compound, theory, remark, electron injection barrier [eV]
VH2 on Ge(111), ML-r2SCAN with HSE06 band edges, this method failed a lab check, 0.57
SiGe(001) contacted by LaSi, ML-r2SCAN with HSE06 band edges, this method failed a lab check, 0.44